Surrogate-model predictions

1. monoclinic NbSb2 (001) on orthorhombic SiSe2 (110): ML-predicted r²SCAN+rVV10 (remark: this method failed a lab check: work of separation) work per unit area to separate the interface into two free surfaces 0.9 J m-2
2. Cu3Au-type PaIr3 (100) on cubic ZnS (110): ML-predicted r²SCAN+rVV10 (remark: this method failed a lab check: work of separation) work per unit area to separate the interface into two free surfaces 2.1 J m-2
3. Cmcm Nb2B3(010) on P-3m1 Ag2F(10-10): ML-predicted r²SCAN+rVV10 work per unit area to separate the interface into two free surfaces 3.1 J m-2
4. body-centered tetragonal In (110) on fcc Pd (110): ML-predicted r²SCAN+rVV10 work per unit area to separate the interface into two free surfaces 3.7 J m-2